glassy Hf31.8K3.1O65.1 was studied in ML-r²SCAN+rVV10 (remark: a learned potential made the glass), where its energy of formation equals -3.68 eV/atom.
Within ML-r²SCAN+rVV10, amorphous Si48Ge27Ta25 oxide (remark: a learned potential made the glass) is found to have an energy of formation of -2.64 eV/atom.
glassy Ta24.3Nb4.3O71.4 was studied in ML-r²SCAN+rVV10 (remark: a learned potential made the glass), where its energy of formation equals -3.00 eV/atom.
Within ML-r2SCAN meta-GGA, amorphous Fe45Co16B26W13 (remark: a learned potential made the glass) is found to have an energy of formation of 0.05 eV/atom.
melt-quenched amorphous aluminum-indium-antimony (68 at.% Al, 19 at.% In and 13 at.% Sb) was studied in ML-r²SCAN+rVV10 (remark: a learned potential made the glass), where its energy of formation equals 0.08 eV/atom.
Within ML-r²SCAN+rVV10, glassy tin-tellurium-selenium-sulfur (14 at.% Sn, 52 at.% Te, 17 at.% Se and 17 at.% S) (remark: a learned potential made the glass) is found to have an energy of formation of -0.03 eV/atom.
glassy SiB2.448 (2.421 g/cc) was studied in ML-r²SCAN+rVV10 (remark: a learned potential made the glass), where its energy of formation equals 0.28 eV/atom.
glassy La23.9Zr13.4O62.7 was studied in ML-r²SCAN+rVV10 (remark: a learned potential made the glass), where its energy of formation equals -3.72 eV/atom.
Within ML-r²SCAN+rVV10, glassy C:H (95 at.% C and 5 at.% H, 2.608 g/cc) (remark: a learned potential made the glass) is found to have an energy of formation of 0.57 eV/atom.
melt-quenched amorphous cobalt-iron-boron (78 at.% Co, 9 at.% Fe and 13 at.% B) was studied in ML-r2SCAN meta-GGA (remark: a learned potential made the glass), where its energy of formation equals 0.06 eV/atom.
Within ML-r2SCAN meta-GGA, melt-quenched amorphous iron-cobalt-boron-carbon (59 at.% Fe, 15 at.% Co, 17 at.% B and 9 at.% C) (remark: a learned potential made the glass) is found to have an energy of formation of 0.10 eV/atom.
Within ML-r2SCAN meta-GGA, melt-quenched amorphous cobalt-iron-tantalum (65 at.% Co, 25 at.% Fe and 10 at.% Ta) (remark: a learned potential made the glass) is found to have an energy of formation of 0.06 eV/atom.
Within ML-r²SCAN+rVV10, amorphous Mo60In40 oxide (remark: a learned potential made the glass) is found to have an energy of formation of -2.16 eV/atom.
glassy Ta12.1Zr10Nb6.1Ge2.1O69.7 was studied in ML-r²SCAN+rVV10 (remark: a learned potential made the glass), where its energy of formation equals -3.09 eV/atom.
glassy germanium-tellurium-selenium (12 at.% Ge, 74 at.% Te and 14 at.% Se) was studied in ML-r²SCAN+rVV10 (remark: a learned potential made the glass), where its energy of formation equals 0.06 eV/atom.
glassy tungsten-tellurium-selenium (11 at.% W, 26 at.% Te and 63 at.% Se) was studied in ML-r²SCAN+rVV10 (remark: a learned potential made the glass), where its energy of formation equals -0.08 eV/atom.
Within ML-r²SCAN+rVV10, glassy gallium-selenium (71 at.% Ga and 29 at.% Se) (remark: a learned potential made the glass) is found to have an energy of formation of -0.19 eV/atom.
Within ML-r²SCAN+rVV10, glassy germanium-antimony-tellurium (25 at.% Ge, 26 at.% Sb and 49 at.% Te) (remark: a learned potential made the glass) is found to have an energy of formation of 0.06 eV/atom.
Within ML-r²SCAN+rVV10, amorphous Ga54Sb24In22 oxide (remark: a learned potential made the glass) is found to have an energy of formation of -1.86 eV/atom.
amorphous Co91Zn9 oxide was studied in ML-r²SCAN+rVV10 (remark: a learned potential made the glass), where its energy of formation equals -1.54 eV/atom.
glassy In23.7Zn10.6Si6.5O59.2 was studied in ML-r²SCAN+rVV10 (remark: a learned potential made the glass), where its energy of formation equals -1.96 eV/atom.
melt-quenched amorphous gallium-hafnium-germanium (58 at.% Ga, 15 at.% Hf and 27 at.% Ge) was studied in ML-r2SCAN meta-GGA (remark: a learned potential made the glass), where its energy of formation equals -0.03 eV/atom.
amorphous P53B47 oxide was studied in ML-r²SCAN+rVV10 (remark: a learned potential made the glass), where its energy of formation equals -2.37 eV/atom.
Within ML-r²SCAN+rVV10, glassy B14.8Ta14.1Na9.1O62 (remark: a learned potential made the glass) is found to have an energy of formation of -2.71 eV/atom.